- BaMn3S4 (Pma2), neutral S vacancy, S-rich: ML-r2SCAN+D4 defect formation energy 3.68 eV
- orthorhombic PtY₃Sm₃S₄ (Pmm2), neutral Va_Pt, Pt-rich: ML-r2SCAN+rVV10 defect formation energy 3.02 eV
- monoclinic MoNb₈YCu₈Li₂Cs₂₀Te₄₀ (C2), neutral Va_Cu, Cu-rich: ML-r²SCAN defect formation energy 0.96 eV
- rhombohedral BaSiN₂ (R3), neutral Va_N, N-rich: ML-r²SCAN defect formation energy 4.15 eV
- AgGa4P3Se2 (C2), neutral P vacancy, P-rich: ML-r²SCAN defect formation energy 3.18 eV
- rhombohedral InScSr₃Sb₄ (R3), neutral Va_Sr, Sr-rich: ML-r2SCAN+rVV10 defect formation energy 4.09 eV
- tetragonal W₅Te₄ (I4/m), neutral Va_W, W-rich: ML-r²SCAN defect formation energy 0.85 eV
- orthorhombic Rh₃Ir₃Zn₃O₁₁ (Amm2), neutral Va_O, O-rich: ML-r²SCAN defect formation energy 3.00 eV
- monoclinic MgBAsO₅ (P2₁/c), neutral Va_O, O-rich: ML-r²SCAN defect formation energy 2.86 eV
- trigonal Cu₂C₃Se₂ (P3̄m1), neutral Va_C, C-rich: ML-r²SCAN defect formation energy 3.41 eV
- monoclinic SnCo₃O₆ (P2/m), neutral Va_Co, Co-rich: ML-r2SCAN+rVV10 defect formation energy 3.56 eV
- monoclinic Sn₂Na₆S₇ (C2/c), neutral Va_S, S-rich: ML-r2SCAN+rVV10 defect formation energy 1.43 eV
- monoclinic CuGa₂B₈O₁₆ (P2₁/c), neutral Va_O, O-rich: ML-r²SCAN defect formation energy 4.96 eV
- Zr2NiPd3Al2 (P3m1), neutral Ni vacancy, Ni-rich: ML-r²SCAN defect formation energy 1.75 eV
- orthorhombic In₂Ca₃N₄ (Pnnm), neutral Va_N, N-rich: ML-r2SCAN+rVV10 defect formation energy 1.23 eV
- tetragonal Rh₃Ir₄Ga₇Y₄ (I4̄m2), neutral Va_Rh, Rh-rich: ML-r²SCAN defect formation energy 1.70 eV
- tetragonal Au₄Fe₄Y (I4/mmm), neutral Va_Fe, Fe-rich: ML-r²SCAN defect formation energy 0.75 eV
- rhombohedral Ir₆Mg₃CsO₁₉ (R3), neutral Va_O, O-rich: ML-r²SCAN defect formation energy 0.83 eV
- Mn3Se2S2 (C2/m), neutral S vacancy, S-rich: ML-r²SCAN defect formation energy 1.97 eV
- monoclinic Ni₂Gd₂O₅ (P2₁/c), neutral Va_O, O-rich: ML-r²SCAN defect formation energy 4.29 eV
- rhombohedral ReCr₂NiO₆ (R3̄), neutral Va_O, O-rich: ML-r²SCAN defect formation energy 4.99 eV
- BiNb6Te8 (P-3), neutral Nb vacancy, Nb-rich: ML-r²SCAN defect formation energy 1.23 eV
- monoclinic WAg₄O₅ (C2/c), neutral Va_O, O-rich: ML-r²SCAN defect formation energy 2.62 eV
- tetragonal AlNiPt₂Sr (I4̄m2), neutral Va_Al, Al-rich: ML-r²SCAN defect formation energy 2.56 eV
- ThO(CO3) (Pmma), neutral C vacancy, C-rich: ML-r²SCAN defect formation energy 6.38 eV
- hexagonal FeGe₂Au₁₅ (P6/mmm), neutral Va_Fe, Fe-rich: ML-r²SCAN defect formation energy 0.02 eV
- rhombohedral ordered ScHf₀.₅Zr₀.₅ (R3m), neutral Va_Hf, Hf-rich: ML-r²SCAN defect formation energy 2.34 eV
- monoclinic Hg₂Mg₂Ag₃Tl₅Na₂S₁₄ (P2₁), neutral Va_Ag, Ag-rich: ML-r²SCAN defect formation energy 1.42 eV
- trigonal NdBa₂N₂ (P3̄m1), neutral Va_N, N-rich: ML-r2SCAN+rVV10 defect formation energy 2.48 eV
- rhombohedral V₆Fe₄ZnKO₁₆ (R3̄m), neutral Va_O, O-rich: ML-r²SCAN defect formation energy 4.74 eV
- cubic SnIrRhMg (F4̄3m), neutral Va_Rh, Rh-rich: ML-r²SCAN defect formation energy 0.36 eV
- cubic AgPd (Pm3̄m), neutral Va_Pd, Pd-rich: ML-r²SCAN defect formation energy 0.95 eV